Surrogate-model predictions

| Crystal | Method | Remark | Result |
|---|---|---|---|
| Au(001) on TiSi2(001) (C49 structure) | ML-estimated r2SCAN+rVV10 | this method has passed no lab check, and failed one on pairs that react | work of separation (WoS) 2.69 J m-2 |
| P3̄m1 PtTe₂(0001) covered by Fm3̄m ErAs(100) | ML-estimated r2SCAN+rVV10 | - | work of interfacial separation 0.6 J m-2 |